At the ML-r²SCAN level, hexagonal Ti3Pt3Au2 intermetallic in #176 shows a plasma frequency of 2.46 eV. According to ML-HSE06, trigonal ordered WTe1.5S0.5 in #156 has a predicted band gap of 0.63 eV. At the ML-HSE06 level, a substitutional Te impurity at the As site (Te_As) in monoclinic barium platinum arsenide BaPt2As3 in #14 (remark: further charges may be stable) shows a transition level above valence band (+1/0) of 0.41 eV. According to ML-r2SCAN+rVV10, C5H13ClBr2O in P21 has a mean electron effective mass of 2.25 electron masses.